Estimates from a network trained on simulations for known or invented materials (not calculations).

two-layer LiSbO2 / ML-r2SCAN+rVV10 (remark: this method failed a lab check) / W_sep 0.275 J m-2